Estimated by a model fitted to DFT

According to ML-predicted HSE06, the Ge_Ga-Ga_i complex in wurtzite GaN has a binding energy (positive if they attract) (Ge_Ga(+1) + Ga_i(+1) → Ge_Ga–Ga_i(+2)) of -0.23 eV.